tetragonal Nb₅Se₄(110)/orthorhombic zinc silicon nitride (010) stack by ML-r2SCAN+rVV10 (remark: this method failed a lab check) -> work of separation 1.09 J/m²
cubic hafnium nitride (100)/cubic potassium magnesium fluoride (100) stack, lattice match 2 by ML-r2SCAN+rVV10 (remark: this method failed a lab check) -> work of separation 0.83 J/m²
cubic titanium nitride (100)/tetragonal barium orthoplumbate (110) stack, lattice match 2 by ML-r2SCAN+rVV10 (remark: this method failed a lab check) -> work of separation 2.08 J/m²
face-centered cubic platinum(111)/orthorhombic RuGa₂(010) stack by ML-r2SCAN+rVV10 (remark: this method failed a lab check) -> work of separation 4.15 J/m²